{"formula": "amorphous La62Hf21Al17 oxynitride with 45% N", "xc": "ML-r²SCAN+rVV10", "remark": "a learned potential made the glass", "modulus of elasticity [GPa]": 89}
{"formula": "SrYAgSeS2", "sg": "Cmcm", "xc": "ML-r²SCAN and r²SCAN+rVV10", "static dielectric constant κ": 15.3}
{"formula": "ordered Li0.75Na0.25Ta0.5Nb0.5O3", "sg": "Pn-3, no. 201", "case": "(100) facet", "xc": "ML-r²SCAN", "valence band maximum below the vacuum level [eV]": 6.19}
{"formula": "ErSb on GaN(10-10)", "xc": "ML-r²SCAN with HSE06 band edges", "remark": "this method failed a lab check; 4f levels left out", "n-type barrier height [eV]": 0.81}